# Properties predicted by machine learning for real and hypothetical materials (not simulated directly)

amorphous Ba42Hf33Ni25 oxide
functional: ML-r2SCAN+rVV10
remark: a learned potential made the glass
formation energy: -3.09 eV/atom

Y12Ta2WUO28 (P2, monoclinic)
functional: ML-HSE06
estimated band gap: 1.79 eV

Fm-3m ScSe(100) on I-4 ZnGa2S4(100)
functional: ML-r2SCAN+rVV10
remark: this method failed a lab check
work of separation: 0.75 J/m²

Cu2GaSbTe4 (I-4, tetragonal)
functional: ML-r2SCAN
electronic permittivity by r2SCAN: 16.5

Ca2TiO4 (Pnma), (011) surface, from the bulk band edges
functional: ML-r2SCAN
ionization potential: 5.17 eV

Ca-terminated CaSnO3 (010)–In (101) interface
functional: ML-r2SCAN+rVV10
remark: this method failed a lab check
work of separation: 0.71 J/m²

amorphous Zr0.46La0.21Si0.17Ba0.16O0.473N0.841
functional: ML-r2SCAN+rVV10
remark: a learned potential made the glass
formation energy: -2.21 eV/atom

ZnGaAlS4 (I-4)
functional: ML-r2SCAN and r2SCAN+rVV10
electronic permittivity: 5.06

La3Sc4Zn3Ga3Si7 (P3m1), Si and Zn on each other's sites, charge: 0
functional: ML-r2SCAN
energy to exchange two nearby atoms: 0.16 eV

LaAu3Sn2 (P6/mmm), (10-10) surface
functional: ML-r2SCAN
surface energy: 0.60 J/m2

amorphous Dy0.7Zr0.3O1.41N0.16 on Si
functional: ML-r2SCAN with hybrid band edges
remark: a learned potential made the glass; this method failed a lab check; 4f levels left out
electron barrier: 1.46 eV

Mg4Sc3Bi2Pd24 (P4/nmm, tetragonal)
functional: ML-r2SCAN
estimated band gap: 0.00 eV

VFe14Al (Pmn21, orthorhombic)
functional: ML-r2SCAN
plasma frequency: 3.59 eV

Li4UO5 (I4/m, tetragonal), Mn incorporated on the Li sublattice (Mn_{Li})
functional: ML-r2SCAN with HSE06 band edges
remark: further charges may be stable
transition level above valence band (+1/0): 3.22 eV

AgRh3HgPb4 (P6/mmm, hexagonal), (10-11) facet
functional: ML-r2SCAN
work function: 4.15 eV

InGaN2 (110) [wurtzite (10-10)]/ZnIn2Te4 (100) heterointerface
functional: ML-r2SCAN+rVV10 with HSE06 band edges
valence offset (film less substrate): -0.82 eV

Nd2Ti3O9 (P212121, orthorhombic)
functional: ML-r2SCANh
remark: without LO-TO splitting
highest zone-center phonon: 849 cm-1

Zn3SeS2 (Cc, monoclinic), Ni incorporated on the Zn sublattice (Ni_{Zn}), optimal growth conditions for forming the defect
functional: ML-r2SCAN with HSE06 band edges
remark: further charges may be stable
formation energy with Fermi level in mid gap: 0.44 eV

CrP2 (Cmc21, orthorhombic), (100) facet
functional: ML-RPBE
adsorption energy of N by RPBE: 0.10 eV

Be2GeO4 (Pnma, orthorhombic), T = 300 K
functional: ML-r2SCAN
isotopically pure lattice thermal conductivity: 42 W/(m K)

Nb26Si16PtC3 (Pmc21, orthorhombic), Pt and Nb on each other's sites, charge: 0
functional: ML-r2SCAN
energy to exchange two nearby atoms: 1.98 eV

SrCu2GeSe2S2 (P3121, trigonal)
functional: ML-r2SCAN
bulk modulus: 58 GPa

layered boron nitride-type BN (0001)–Ga (010) interface
functional: ML-r2SCAN+rVV10 with HSE06 band edges
electron barrier: 3.46 eV

CaF2 (111)/ScAlN2 (100) [wurtzite (11-20)]
functional: ML-r2SCAN+rVV10
remark: this method failed a lab check
work of separation: 1.22 J/m²